Machine-learning estimates, not calculations

surrogate HSE06 gives a Mg–P defect pair (Mg_In–P_As) in CuAu-I ordered InGaAs2 (an ordered alloy) a pair binding energy for E_F at the CBM (energy released on pairing) of 0.07 eV. ML-HSE06 predicts that an Y–Zr defect pair (Y_Al–Zr_Al) in corundum (alumina) has a pair binding energy for (Y_Al–Zr_Al)^× formed from Y_Al^× + Zr_Al^× (energy released on pairing) of 0.36 eV. ML-HSE06 gives As on In's site next to interstitial N in zinc-blende InP in F-43m a pair binding energy for (As_In–N_i)′ formed from As_In^× + N_i′ (energy released on pairing) of 0.8 eV. ML-HSE06 predicts that La on Hf's site next to Re on Hf's site in monoclinic HfO2 in P21/c has a pair binding energy for neutral pair from neutral constituents (energy released on pairing) of 3.4 eV. ML-predicted HSE06 predicts that an O–Ti defect pair (O_N–Ti_Ga) in gallium nitride has a pair binding energy for neutral pair from neutral constituents (energy released on pairing) of 0.24 eV. ML-HSE06 gives a Zn–Cu defect pair (Zn_Al–Cu_i) in aluminum arsenide a pair binding energy for E_F at the VBM (energy released on pairing) of 0.59 eV. surrogate HSE06 gives Cl on C's site next to O on C's site in C in Fd-3m a pair binding energy for (Cl_C–O_C)^••• formed from Cl_C^•• + O_C^• (energy released on pairing) of 2.96 eV. surrogate HSE06 predicts that a Ga–In defect pair (Ga_Ge–In_Ge) in rutile germanium dioxide in P4_2/mnm has a pair binding energy for E_F at the VBM (energy released on pairing) of 0.55 eV. surrogate HSE06 predicts that W on Si's site next to interstitial Cu in ZrSiO4 in I41/amd has a pair binding energy for (W_Si–Cu_i)′ formed from W_Si^× + Cu_i′ (energy released on pairing) of 1.37 eV. surrogate HSE06 predicts that an Al–Cl defect pair (Al_Ga–Cl_i) in gallium arsenide has a pair binding energy for E_F at the VBM (energy released on pairing) of 0.28 eV. ML-HSE06 predicts that Sc on Zr's site next to Y on Zr's site in HfZrO4 in Pc (an ordered alloy) has a pair binding energy for (Sc_Zr–Y_Zr)^• formed from Sc_Zr^• + Y_Zr^× (energy released on pairing) of 0.96 eV. surrogate HSE06 gives an Ag–Te defect pair (Ag_Si–Te_Si) in silicon a pair binding energy for (Ag_Si–Te_Si)^× formed from Ag_Si′ + Te_Si^• (energy released on pairing) of 2.06 eV.